Estimated by a model fitted to DFT

{"formula": "P63/mmc Mg(0001) on Fm-3m CeO2(111)", "xc": "ML-predicted r²SCAN+rVV10", "remark": "this method failed a lab check: work of separation", "work of separation [J/m²]": 1.6}
{"formula": "Nb(110) on Nb2O5(100) (B-type pentoxide structure)", "xc": "ML-predicted r²SCAN+rVV10", "remark": "this method failed a lab check: a work of adhesion's change between two substrates", "work of separation [J/m²]": 3}
{"formula": "P4/mmm MnGa(001) on a Fm-3m BaTe(100) substrate", "xc": "ML-predicted r²SCAN+rVV10", "remark": "this method failed a lab check: work of separation", "work of separation [J/m²]": 0.89}
{"formula": "P4/nmm ZrSiS(001) on a P63/mmc Os(0001) substrate", "xc": "ML-predicted r²SCAN+rVV10", "work of separation [J/m²]": 2}
{"formula": "film of Cr(110) on PdCoO2(01−12) (delafossite structure)", "xc": "ML-predicted r²SCAN+rVV10", "remark": "this method has passed no lab check, and failed one on pairs that react", "work of separation [J/m²]": 3.55}
{"formula": "Pnma Ru2Si(010) on a P63/mmc Zr(10-10) substrate", "xc": "ML-predicted r²SCAN+rVV10", "work of separation [J/m²]": 4.5}
{"formula": "P63/mmc NiAs(10-10) on a P6/mmm CoSn(0001) substrate", "xc": "ML-predicted r²SCAN+rVV10", "work of separation [J/m²]": 2.51}
{"formula": "I-42d AgGaS2(101) on a Pm-3m SrTiO3(110) substrate", "xc": "ML-predicted r²SCAN+rVV10", "work of separation [J/m²]": 0.79}